formula; space group; case; method; median group velocity v_g of the heat carriers [km s⁻¹]
Ti₅Ca₄Ge₄O₂₂; C2/m, No. 12; evaluated at temperature T = 300 K; ML-r2SCAN meta-GGA; 3.39
CuCa₇Si₂O₁₂; C2, No. 5; evaluated at temperature T = 300 K; ML-r2SCAN meta-GGA; 3.11